Predictions of a model fitted to DFT for real and hypothetical materials (not simulated directly)

the interface between RhBi and β-Ga2O3(001) was studied in ML-r2SCAN with HSE06 band edges (remark: this method failed a lab check), where its n-type barrier height equals 0.9 eV.
the interface between HfZn2 and diamond(111) was studied in ML-r2SCAN with HSE06 band edges (remark: this method failed a lab check), where its n-type barrier height equals 4.1 eV.
Within ML-r2SCAN with HSE06 band edges, Au2Ga on CdTe(110) (remark: this method failed a lab check) is found to have an n-type barrier height of 0.3 eV.
Within ML-r2SCAN with HSE06 band edges, V3B2 on AlGaSb2(110) (remark: this method failed a lab check) is found to have an n-type barrier height of 0.4 eV.
Within ML-r2SCAN with HSE06 band edges, the interface between Ta2Ni and silicon(001), with Li segregated at the interface (remark: this method failed a lab check) is found to have an n-type barrier height of 0.4 eV.
the interface between LaOs2 and Ga2AsSb(110) was studied in ML-r2SCAN with HSE06 band edges (remark: this method failed a lab check), where its n-type barrier height equals 0.1 eV.
the interface between Ca2In and aluminum nitride (10-10) was studied in ML-r2SCAN with HSE06 band edges (remark: this method failed a lab check), where its n-type barrier height equals 2.6 eV.
Within ML-r2SCAN with HSE06 band edges, the interface between Hf3Rh5 and aluminum antimonide (001) (remark: this method failed a lab check) is found to have an n-type barrier height of 1.0 eV.
ReSi on O-terminated diamond(110) was studied in ML-r2SCAN with HSE06 band edges (remark: this method failed a lab check), where its n-type barrier height equals 3.3 eV.
ZrPt3 on ZnTe(110) was studied in ML-r2SCAN with HSE06 band edges (remark: this method failed a lab check), where its n-type barrier height equals 1.1 eV.
Within ML-r2SCAN with HSE06 band edges, MgIr2 on Si(111), with segregated Pt (remark: this method failed a lab check) is found to have an n-type barrier height of 0.7 eV.
the interface between ruthenium and 3C-SiC(001) was studied in ML-r2SCAN with HSE06 band edges (remark: this method failed a lab check), where its n-type barrier height equals 0.7 eV.